Calculated results with some random noise added

crystal; space group; system; functional; remark; result
cubic Cu2 O1; Pn-3m, cubic; Ca_i diffusion, cuprite, q = +2; approximate DFT-HSE06; -; migration barrier (in all three dimensions) 0.25 eV
hexagonal Se2 W1; P6_3/mmc, hexagonal; N_i diffusion, bulk 2H, q = -1; approximate DFT-r2SCAN; -; migration barrier (within the (0 0 1) plane) 2.53 eV
hexagonal Be1 O1; P6_3mc, hexagonal; vacancy-assisted diffusion of substitutional lithium on beryllium sites, wurtzite, q = -3; approximate DFT-r2SCAN; The guest and the vacancy have formal charges of one sign, so they may repel, and be kept together only by the definition; migration barrier (within the (0 0 1) plane) 2.03 eV
SiC; F-43m; Al migration by the interstitial mechanism, 3C, charge +3; approximate DFT-r2SCAN; -; migration barrier (in all three dimensions) 2.92 eV